ML-PBEsol gives the (10-10) face of trigonal ScZrHgB3 (P-3m1) a WF of 3.8 eV. ML-r²SCAN gives the (1 1 0) face of orthorhombic Pa3Co3B2F4 (Cmmm) a WF of 3.3 eV.